Surrogate-model predictions

Fm-3m Ag(110) with a Fm-3m Cu(111) overlayer | surrogate r2SCAN+rVV10 | work of separation (WoS): 2.4 J m⁻²
P2_12_12_1 BaGeO3(001) with a P2_1/c SrNb2O6(101) overlayer | surrogate r2SCAN+rVV10 | work of separation (WoS): 0.9 J m⁻²
Im-3m K(110) with a P-6m2 WC(11-20) overlayer | surrogate r2SCAN+rVV10 | work of separation (WoS): 1.3 J m⁻²
I-42d CdSnAs2(110) with a P3_121 GeO2(01-11) overlayer | surrogate r2SCAN+rVV10 | work of separation (WoS): 1.5 J m⁻²
P-4m2 InGaP2(100) [zincblende (110)] with a Fd-3m Mg2GeO4(110) overlayer | surrogate r2SCAN+rVV10 | work of separation (WoS): 1.8 J m⁻²
P-4m2 AlInP2(001) [zincblende (100)] with a R-3m NaLuS2(10-14) overlayer | surrogate r2SCAN+rVV10 | work of separation (WoS): 0.9 J m⁻²
Cmcm LaRh(010) with a P6_3mc MoN(10-10) overlayer | surrogate r2SCAN+rVV10 | work of separation (WoS): 2.5 J m⁻²
P4/nmm BiOF(001) with a F-43m GaP(100) overlayer | surrogate r2SCAN+rVV10 | work of separation (WoS): 0.7 J m⁻²